Estimated by a model fitted to DFT

{"compound": "Sn (100) on top of SiSe2 (100)", "method": "ML-r²SCAN+rVV10", "remark": "this method failed a lab check: work of separation", "work of separation [J/m²]": 0.2}
{"compound": "Pnma NiSi(001) on I4/mcm Ta2Si(101)", "method": "ML-r²SCAN+rVV10", "work of separation [J/m²]": 3.7}